Machine-learning estimates for known or invented materials:

CuNb3Se8 in No. 10 by ML-r2SCAN+rVV10 → largest atomic magnetic moment 0.260 μB
Dy3Mn28Ga5Fe6Rh4 in P4/mbm by ML-r2SCAN meta-GGA (remark: 4f moments left out) → largest atomic magnetic moment 3.79 μB